Output of a DFT surrogate for real and hypothetical materials:

Q: What does ML-r2SCAN meta-GGA give for As₃Ge₂PZn₂ (C2, monoclinic)?
A: The phonon free energy Fph(1000 K) is -367 meV/atom.

Task: estimate the ML-r2SCAN meta-GGA result for Bi₂CrO₆ (Pbcn, orthorhombic).
Answer: maximum on-site magnetic moment 1.48 Bohr magnetons

Task: estimate the ML-r2SCAN meta-GGA result for H₄Mg₄Na₃O₁₆RbSi₄ (Cm, monoclinic) (T = 300 K).
Answer: CV 2.45 MJ/(m³ K)

Q: What does ML-r2SCAN meta-GGA give for a neutral missing Ge atom (VGe) in Al₃BrGe₃Li₄O₁₂ (P-43n, cubic) (Ge-rich)?
A: The Δμ_tot is 0.00 Bohr magnetons.